Surrogate-model predictions for possibly hypothetical materials

Yb₂Ni₇ (R3̄m); ML-r2SCAN; R_min at the reflectivity dip: 56 %
LaCdAsO (R3̄m); ML-r2SCAN; in-plane (ab) electron effective mass: 0.5 m_e
La₃Au₂I₂ (C2/m); ML-r2SCAN+rVV10; density: 7.7 g/cm3
K₈Li₁₂Sn₂Ge₅Pb₃O₃₀ (P1̄); ML-r2SCAN + SOC; valence-band spin splitting: 0.0 meV
Sr4Ta2O9 (P63/m), W on Ta's site; ML-HSE06 (remark: further charges may be stable); (0/-) defect level below the bottom of the conduction band: 1.2 eV
Pm3̄m Ti₃InN (100)/Pm3̄m SrTiO₃ (100) junction; ML-r2SCAN+rVV10; minimum atom–atom distance between film and substrate: 1.9 Å
HfAl (Cmcm); ML-r2SCAN; worst-axis resistivity scaling figure of merit ρ0 × λ: 26 ×10⁻¹⁶ Ω m²
SrLaAsTe (R3m); ML-r2SCAN+rVV10 and r2SCAN; mean LO phonon frequency ωLO: 22 meV